These calculated values have been blurred a little, so none is exact

## diamond-cubic germanium (Fd-3m), Crᵢ migration, charge state +1, unpaired electrons: 5
approximate r2SCAN results
energy barrier for three-dimensional migration: 1.06 eV

## monoclinic zirconium dioxide, titanium–nitrogen complex (Ti_Zr–N_O)
approximate HSE06 results
association energy (N_O[-] + Ti_Zr[-] -> (N_O–Ti_Zr)[2-], energy released on pairing): -0.01 eV

## c-silicon, silicon–antimony complex (Siᵢ–Sb_Si)
approximate HSE06 results
association energy (Sb_Si[+] + Siᵢ[+] -> (Sb_Si–Siᵢ)[2+], energy released on pairing): -0.19 eV

## wurtzite aluminum nitride (P6₃mc), vacancy–hafnium complex (V_N–Hf_Al)
approximate HSE06 results
(2+/+) CTL above the VBM: 2.35 eV